# Predictions of a model fitted to DFT for possibly hypothetical materials (not first-principles results)

compound; space group; theory; optical refractive index
Na2IrH7; C2/c; ML-r2SCAN, of the electrons alone, at long wavelengths; 1.77
CuBiN2O6; P21212; ML-HSE; 1.94
Li3Ni2OsO6; C2/m; ML-HSE; 2.17
LiZrO(SbO4); Pnma; ML-HSE06, of the electrons alone, at long wavelengths; 1.85
Ag3AsS4; C2; ML-r2SCAN, of the electrons alone, at long wavelengths; 2.83
BiTi2V2O8; P1; ML-PBEsol+U, on the structure from r2SCAN+U, of the electrons alone, at long wavelengths; 3.01
Y6Al2SnS14; P3; ML-r²SCAN; 2.56
Mg2GeSiN4; I-4; ML-HSE; 2.08
TaAlBi2O7; Pnna; ML-r2SCANh, of the electrons alone, at long wavelengths; 2.26
Rb(OH3)(OH2)F2; P21/c; ML-HSE; 1.406
BaZr2O5; Cmcm; ML-r2SCAN, of the electrons alone, at long wavelengths; 1.99
Li4CdAs4PdO15; P-1; ML-r²SCAN; 1.83
SbOF3; P41; ML-HSE; 1.559
PtGeO4; C2/m; ML-r2SCAN and r2SCAN+rVV10; 2.30
ordered MgHf0.5Zr0.5O3; P21/c; ML-r2SCAN, of the electrons alone, at long wavelengths; 2.03
ordered LiSn0.5Si0.5S2; Pmn21; ML-r²SCAN; 2.40